Compound, Space group, System, Method, Remark, Result
(001)-oriented U surface, Cmcm, -, ML-r²SCAN, -, ΔE_H* (r2SCAN) -0.62 eV
GaAsSb (Sb content 25%)/InAlP (In content 12.5%) heterojunction on GaAs(001), -, -, ML-HSE06 with spin–orbit coupling, this method failed a lab check, VBO (GaAs0.75Sb0.25 − In0.125Al0.875P) 1.27 eV
amorphous Hf57Al43 oxynitride with 31% N, -, -, ML-r²SCAN, a learned potential made the glass, zero-frequency dielectric constant 17.1
Cr3Zn/a-ZrO2, -, -, ML-r²SCAN, a learned potential made the glass; this method failed a lab check, effective work function of the metal on the dielectric 4.03 eV
(102)-oriented CoNi14Al surface, Amm2, -, an ML model of the study of adsorption in HSE06+D4 (starting from r2SCAN's structures), -, adsorption energy E_ads of CO calculated using HSE06 with the D4 dispersion correction -2.13 eV
LaBi2SbS6, P2_1/m, "Cl dopant on a S site (Cl_S), at the chemical potential limit most favorable to the defect", ML-r2SCAN with HSE06 band edges, further charges may be stable, formation energy ΔE_f with the Fermi level at the center of the bandgap 0.00 eV
amorphous Hf-Si-Nb-O (cation ratio Hf:Si:Nb = 51:25:24), -, -, ML-r2SCAN+rVV10, a learned potential made the glass, formation energy -3.29 eV atom⁻¹
Sc2MgSnN, P4/mmm, -, ML-r²SCAN, -, shear modulus of elasticity 77 GPa